crystal & symmetry & method & result \\
\hline
Sr2ScAlSe5 & Cmc21 & ML-r2SCAN+rVV10 and r2SCAN & largest clamped film e31f 0.21 C/m² \\
CoSeAl(PO4)3 & P-1 & ML-r2SCAN+U & distance to the next valence band of its spin 0.03 eV \\